Surrogate-model predictions

Within ML-r²SCAN+rVV10, rhombohedral PdCoO2(0001) with a hexagonal Pd2Si(11-21) overlayer is found to have a work of separation W_sep of 4.52 J m⁻².

Within ML-r²SCAN+rVV10, cubic BAs(110) with a cubic LaH2(111) overlayer (remark: this method failed a lab check: work of separation) is found to have a work of separation W_sep of 1.74 J m⁻².

cubic InAs(110) with a hexagonal NbSe2(0001) overlayer was studied in ML-r²SCAN+rVV10 (remark: this method failed a lab check: work of separation), where its work of separation W_sep equals 0.38 J m⁻².

monoclinic Al2O3(100) with a tetragonal ZrS(001) overlayer was studied in ML-r²SCAN+rVV10 (remark: this method failed a lab check: work of separation), where its work of separation W_sep equals 0.41 J m⁻².

cubic BaNbO3(100) with a hexagonal VB2(10-11) overlayer was studied in ML-r²SCAN+rVV10, where its work of separation W_sep equals 2.11 J m⁻².

Within ML-r²SCAN+rVV10, the TiN(001)/Nb2O5(100) interface (remark: this method failed a lab check: a work of adhesion's change between two substrates) is found to have a work of separation W_sep of 1.58 J m⁻².

Within ML-r²SCAN+rVV10, Fm-3m Au(111) on I-42m Cu2CdSnS4(103) (remark: this method failed a lab check: work of separation) is found to have a work of separation W_sep of 0.89 J m⁻².

Within ML-r²SCAN+rVV10, Pnma SrIn2O4(001) on P4/mmm K2PtCl4(001) is found to have a work of separation W_sep of 0.62 J m⁻².

Within ML-r²SCAN+rVV10, trigonal MgI2(01-11) with a cubic ScPt3(100) overlayer (remark: this method failed a lab check: work of separation) is found to have a work of separation W_sep of 1.16 J m⁻².

Fm-3m Au(110) on Pm-3m TmMg(100) was studied in ML-r²SCAN+rVV10, where its work of separation W_sep equals 3.79 J m⁻².

monoclinic Sr2Ru3O10(100) with a fcc Rh(110) overlayer was studied in ML-r²SCAN+rVV10, where its work of separation W_sep equals 2.1 J m⁻².

Within ML-r²SCAN+rVV10, Y(0001) on NiGe(210) (MnP structure) (remark: this method has passed no lab check, and failed one on pairs that react) is found to have a work of separation W_sep of 3.1 J m⁻².

Within ML-r²SCAN+rVV10, hexagonal CdSe(10-10) with an α-Al(100) overlayer (remark: this method failed a lab check: work of separation) is found to have a work of separation W_sep of 0.68 J m⁻².

Within ML-r²SCAN+rVV10, hexagonal CuScO2(11-20) with a cubic BaMoO3(100) overlayer (remark: this method failed a lab check: work of separation) is found to have a work of separation W_sep of 1.53 J m⁻².

Within ML-r²SCAN+rVV10, R-3m MoB2(10-14) on Pm-3m PaIr3(111) is found to have a work of separation W_sep of 4.08 J m⁻².

Pm-3m PrCd(110) on P4/nmm WO3(001) was studied in ML-r²SCAN+rVV10 (remark: this method failed a lab check: work of separation), where its work of separation W_sep equals 2.46 J m⁻².

P2/c InTaO4(010) on R-3c TeO3(01-12) was studied in ML-r²SCAN+rVV10, where its work of separation W_sep equals 1.86 J m⁻².

Within ML-r²SCAN+rVV10, trigonal Nd2O2S(0001) with a tetragonal SnO2(110) overlayer is found to have a work of separation W_sep of 1.28 J m⁻².

CsCl-type SmRh(111) with a bcc Cs(111) overlayer was studied in ML-r²SCAN+rVV10, where its work of separation W_sep equals 0.95 J m⁻².

Within ML-r²SCAN+rVV10, chalcopyrite CuAlTe2(110) with an orthorhombic ThSe2(101) overlayer is found to have a work of separation W_sep of 0.57 J m⁻².

Within ML-r²SCAN+rVV10, hexagonal YCu5(10-10) with an orthorhombic FeAl6(001) overlayer is found to have a work of separation W_sep of 2.9 J m⁻².

Within ML-r²SCAN+rVV10, Cmmm Nb5B6(010) on R-3m Bi2Te3(0001) (remark: this method failed a lab check: work of separation) is found to have a work of separation W_sep of 2.35 J m⁻².

Within ML-r²SCAN+rVV10, P2/c ScNbO4(010) on Pmc21 AlInN2(110) [wurtzite (10-10)] is found to have a work of separation W_sep of 1.18 J m⁻².

Within ML-r²SCAN+rVV10, C2/m TiO(20-1) on P4/mmm Sr2Nb5O9(001) is found to have a work of separation W_sep of 2.53 J m⁻².